formula	symmetry	method	magnitude of the valence-band spin splitting [meV]
Si14H16N2O2	P21	ML-r2SCAN+SOC	0.0
Mg5ZnSb4	I212121	ML-r2SCAN+SOC	1.2
TlIn4I3F24	P3m1	ML-r2SCAN+SOC	0.1
C13H8F2S	C2/c	ML-r2SCAN+SOC	0.0
K2Pt(OH)6	P-3	ML-r2SCAN+SOC	0.0
Ca2(AuO3)F	Pnma	ML-r2SCAN+SOC	0.0
CdAl2Se4	Fd-3m	ML-r2SCAN+SOC	0.0
Ba2Li2O3	C2/m	ML-r2SCAN+SOC	0.0
Pb3EuI8	R-3m	ML-r2SCAN+SOC	0.0
CsBr2	C2	ML-r2SCAN+SOC	4.1
GaAlP2S8	P222	ML-r2SCAN+SOC	0.0
Cs4SnO4	Cmcm	ML-r2SCAN+SOC	0.0
CaMn(SO4)2	P-3	ML-r2SCAN+SOC	0.0
Rb2Ca3P2Se2O13	P31m	ML-r2SCAN+SOC	0.0
SrGeS2	C2/m	ML-r2SCAN+SOC	0.0
C17H9Cl2FO3Zn	P-1	ML-r2SCAN+SOC	0.0
NaVF6	Fm-3m	ML-r2SCAN+SOC	0.0
CsK2BeH5	I4/mcm	ML-r2SCAN+SOC	0.0
KCo(SeO3)2	Pnma	ML-r2SCAN+SOC	0.0
Tl2MgI2F2	C2/m	ML-r2SCAN+SOC	0.0
RbBeSb	P63/mmc	ML-r2SCAN+SOC	0.0
Li16Nb2ON8	P21/c	ML-r2SCAN+SOC	0.0
Ba2(HF2)(PF6)F2	Pmm2	ML-r2SCAN+SOC	0.1
Na2PSrS2	C2/m	ML-r2SCAN+SOC	0.0